Estimates for ideal, clean interfaces

rhombohedral Y2C(10-14)/hexagonal PtSn(10-10) by ML-estimated r2SCAN+rVV10 → ideal work of separation 2 J/m²
Ba(110)/NaTaO3(120) interface by ML-estimated r2SCAN+rVV10 (remark: this method failed a lab check: a work of adhesion's change between two substrates) → ideal work of separation 1.1 J/m²